Estimates from a network trained on simulations for real and hypothetical materials (not calculations).

Compound & Theory & Remark & Mass density (ρ) [g/cm³] \\
\hline
a-Se$_{54}$S$_{23}$Sb$_{18}$Te$_5$ & ML-r2SCAN+rVV10 & a learned potential made the glass & 4.4 \\
Co$_{61}$Bi$_{22}$Al$_{17}$ metallic glass & ML-r2SCAN meta-GGA & a learned potential made the glass & 8.8 \\
a-S$_{36}$Ge$_{28}$As$_{27}$Se$_9$ & ML-r2SCAN+rVV10 & a learned potential made the glass & 3.8 \\
amorphous Al55Si28Ti17 oxide & ML-r2SCAN+rVV10 & a learned potential made the glass & 3.0 \\
a-W$_{0.87}$Al$_{0.13}$O$_{0.86}$N$_{1.29}$ & ML-r2SCAN+rVV10 & a learned potential made the glass & 8.2 \\
a-Te$_{73}$Ge$_{15}$Si$_{12}$ & ML-r2SCAN+rVV10 & a learned potential made the glass & 5.1 \\
a-P$_{43}$La$_{30}$S$_{27}$ & ML-r2SCAN+rVV10 & a learned potential made the glass & 4.9 \\
amorphous Ir66B23Zr6Nb5 & ML-r2SCAN meta-GGA & a learned potential made the glass & 15.4 \\